| Crystal | Space group | Theory | Bulk modulus [GPa] |
|---|---|---|---|
| ZrIn4Rh | F-43m, No. 216 | ML-r2SCAN | 95 |
| Pt8Si2S | C2/m | ML-r2SCAN | 206 |
| Th3ZnCd3P6Os6 | P4/nmm, No. 129 | ML-r2SCAN+rVV10 | 158 |
| C24H28Al2CaN16O2 | P-1, No. 2 | ML-r2SCAN+rVV10 | 14.8 |
| CaY3Si3Te7 | Pmma, No. 51 | ML-r2SCAN+rVV10 | 44.6 |
| Ra3B3As2PO15 | Fm-3m, No. 225 | ML-r2SCAN | 93 |
| VNi3Sn8F24 | R-3, No. 148 | ML-r2SCAN+U+rVV10 | 28.0 |
| Rh6Ni4Mn3Cu11 | P2/m, No. 10 | ML-r2SCAN | 183 |
| SrLaTaGa5 | Imm2, No. 44 | ML-r2SCAN | 69 |
| Ti3NbRu4 | P4/mmm, No. 123 | ML-r2SCAN | 234 |
| SrAuGaCr | Pmmm, No. 47 | ML-r2SCAN | 58 |
| CsHfZrN3 | P4mm | ML-r2SCAN | 123 |
| Ce7EuMg4Cu8 | P4/mbm, No. 127 | ML-r2SCAN | 49.4 |
| CaCo2Si | P6222, No. 180 | ML-r2SCAN | 100 |
| KBa3Al5SiO12Te | P2, No. 3 | ML-r2SCAN | 78 |
| C9H21P | P-1, No. 2 | ML-r2SCAN+rVV10 | 9.6 |